crystal; space group; case; method; remark; result
NaPtF6; R-3; -; ML-HSE; -; predicted E_gap 1.38 eV
KZnCl3·2H2O; P2_1/c; -; ML-r²SCAN; -; hole eff. mass 7.7 m0
Sc9Pb3O2; P-3m1; -; ML-r²SCAN; -; bulk modulus K 85 GPa
Ti4Zn7Cu8Sb; P4/mmm; -; ML-r²SCAN; without LO-TO splitting; highest optical phonon frequency at Γ 274 1/cm
La2Zn4SbSi3; P-4m2; -; ML-r²SCAN; -; shear modulus μ 33.1 GPa
ordered Mg0.5Zn0.5Se; P-4m2; (112) surface; ML-r²SCAN; -; r²SCAN ΔE_ads(H) 1.75 eV
ScAlC2; P3_121; -; ML-r²SCAN; -; predicted E_gap 0.07 eV
amorphous SiO2/HfO2 with an oxide layer of B; -; -; ML-r²SCAN; "a learned potential made the glass; this method failed a lab check; the HfO2 is largely crystalline"; V_th shift -0.140 V
Ba3Y4SiB2O8F12; Cmcm; -; ML-r²SCAN; -; predicted E_gap 6.13 eV
CsS(011) [Immm] on top of RuAl2(111) [Fddd], lattice match 2; -; -; ML-r2SCAN+rVV10 with HSE06 band edges; -; barrier height for holes going from CsS to RuAl2 -1.71 eV
Ca5ZnIn4; P2/m; -; ML-LDA; -; predicted E_gap 0.00 eV
iridium(111)/magnesium silicon nitride (010) stack; -; -; ML-r2SCAN+rVV10 with HSE06 band edges; -; φ_Bn 3.25 eV
MgGa2AlON3; P3m1; -; ML-r²SCAN; -; predicted E_gap 2.72 eV
magnesium ditelluride (100) [Pa-3] on top of cadmium selenide (10-10) [P6_3mc]; -; -; ML-r2SCAN+rVV10 with HSE06 band edges; -; barrier height for holes going from MgTe2 to CdSe 0.55 eV
CrNpY2O6; Pcca; -; ML-r2SCAN+U; -; formation energy per atom -3.45 eV per atom
tantalum disilicide (10-10) [P6_422] on top of BaMg2P2(10-11) [P-3m1]; -; -; ML-r2SCAN+rVV10 with HSE06 band edges; this method failed a lab check; φ_Bn 0.33 eV
KNa2NbS4; P-42_1c; -; ML-r2SCAN+rVV10; -; bulk modulus K 23.5 GPa
ReCr; Pm-3m; -; ML-r²SCAN; -; shear modulus μ 145 GPa
melt-quenched amorphous Sr0.14C0.25O0.18H0.43 (2.322 g/cm3); -; -; ML-r²SCAN; a learned potential made the glass; static k value 9.0
Ni2In3 on a silicon(111) substrate; -; -; ML-r²SCAN; -; interface energy 0.62 J/m2
CaAlSr6; Fm-3m; -; ML-r²SCAN; -; formation energy per atom -0.01 eV per atom
CdInAsS; R3m; -; ML-HSE; -; electronic part of the relative permittivity (ε_el) 7.87
zirconium silicate (100) [I4_1/amd] on top of cobalt chromite (110) [Fd-3m]; -; -; ML-r2SCAN+rVV10 with HSE06 band edges; -; barrier height for holes going from ZrSiO4 to CoCr2O4 -2.17 eV
1L-WSSe (S side down) in contact with Td-WTe2; -; -; ML-r2SCAN+rVV10 with HSE06 band edges; this method failed a lab check; φ_Bn 0.59 eV
a-Ca0.62Mg0.23Y0.15; -; -; ML-r²SCAN; "a learned potential made the glass; the modulus is about 15% above a fully relaxed glass's"; E-modulus 20.6 GPa
SnNi2O4; I4_1/a; -; ML-HSE; -; predicted E_gap 2.45 eV
CaSi6ON8; Imm2; -; ML-r²SCAN; -; shear modulus μ 96 GPa
Rh3PdIn4; R-3m; -; ML-r²SCAN; -; predicted E_gap 0.00 eV
BiTa7O19; P-6c2; hydrogen interstitial defect (H_i); an ML model of the study of a defect (r2SCAN, against HSE06's band edges); further charges may be stable; formation energy of the defect with the Fermi level at mid-gap, under growth conditions that favour it 0.00 eV
MoPt3P5; P-3; (0001) surface; ML-r2SCAN+rVV10; -; vacuum work function 4.99 eV
Rh2RuTe6; P-31m; -; ML-r2SCAN+rVV10; -; shear modulus μ 30.4 GPa
Tl4MgCl6; Im-3m; -; ML-HSE; -; predicted E_gap 3.69 eV